# Machine-learning estimates for real and hypothetical materials

compound & symmetry & theory & mean-field ordering temperature [K] \\
\hline
V4Ru5As & P4/mmm & ML-r²SCAN & 318 \\
Ba3Fe4Rh2I24 & P3m1 & ML-r²SCAN+U+rVV10 & 53 \\